ML estimates for materials that may not exist (not first-principles results).

Within ML-r2SCAN, orthorhombic Y2InGa2 (space group Cmmm) is found to have a bulk modulus of 71 GPa.
Within an ML model of a dielectric-dependent hybrid + SOC, the junction between PbSn0.5Ti0.5O3 and K0.5Na0.5Ta0.25Nb0.75O3, strained to K0.5Ag0.5TaO3 (001) (remark: this method failed a lab check) is found to have a hole barrier from the first layer into the second of 0.75 eV.
Within ML-r²SCAN with HSE06 band edges, ZnTe(110) with an AgZn overlayer (remark: this method failed a lab check) is found to have an electron barrier of 1.19 eV.
Within ML-r2SCAN, trigonal Mg2HfPt3 (space group P-3m1) is found to have a plasma frequency of 5.97 eV.
tetragonal AcAl4 (space group I4/mmm) was studied in ML-r2SCAN, where its estimated band gap equals 0.00 eV.
CaIn6S10 (space group I-43m) was studied in ML-r²SCAN+rVV10, where its mean electron mass equals 0.218 electron masses.
orthorhombic TaGaB (space group Cmcm) was studied in ML-PBEsol, where its estimated band gap equals 0.00 eV.
The (100) face of tetragonal K2BaSnTe4 (space group I-42m) was studied in ML-r²SCAN+rVV10, where its ionization potential equals 5.60 eV.